Surrogate-model predictions

surrogate r2SCAN+rVV10 predicts that F-43m CdTe(110) on Pbcn AlTaO4(010) has an interfacial work of separation of 0.5 J/m2. surrogate r2SCAN+rVV10 gives Ti3AlC(100) with a RuAl(100) overlayer an interfacial work of separation of 7.2 J/m2. surrogate r2SCAN+rVV10 predicts that HfO2(010) [Pbca] with a NaHoS2(0001) overlayer has an interfacial work of separation of 0.6 J/m2. surrogate r2SCAN+rVV10 predicts that R-3m Ba3V2O8(0001) on P-3m1 Mg3Nb6O11(0001) has an interfacial work of separation of 1.9 J/m2.